Output of a DFT surrogate for known or invented materials.

We ran ML-r²SCANh on Mg14Zn3Sn3O23 (space group Pmm2) (remark: without LO-TO splitting) and found that its highest optical phonon frequency at Γ is 682 1/cm.
When monoclinic PrAsO<sub>4</sub> (space group P2<sub>1</sub>/c) is calculated with ML-r²SCAN (remark: without LO-TO splitting), the highest optical phonon frequency at Γ is 893 1/cm.
We ran ML-r²SCAN on orthorhombic Nb<sub>2</sub>C (space group Pbcn) (remark: without LO-TO splitting) and found that its highest optical phonon frequency at Γ is 680 1/cm.
We ran ML-r²SCAN+U on cubic Ni<sub>6</sub>HfO<sub>8</sub> (space group Fm-3m) (remark: without LO-TO splitting) and found that its highest optical phonon frequency at Γ is 633 1/cm.